Predictions of a model fitted to DFT for possibly hypothetical materials (not calculations):

formula; space group; case; functional; remark; result
amorphous Zn55Al30W15 oxide; -; -; ML-r²SCAN; a learned potential made the glass; static dielectric constant 11.7
interface of Ga0.875Al0.125N with Al0.875In0.125N on a (0001) Al0.5Ga0.5N substrate; -; -; ML-HSE06 with spin–orbit coupling; this method failed a lab check; electron barrier from the first layer into the second 0.46 eV
amorphous Si81Al8Ba6Mo5 oxynitride with 54% N; -; -; ML-r2SCAN+rVV10; a learned potential made the glass; density 3.19 g/cm³
Na2GeO2(OH)2·4H2O; P-1, #2; missing hydrogen atom; ML-HSE06; further charges may be stable; transition level above valence band (+1/0) 1.55 eV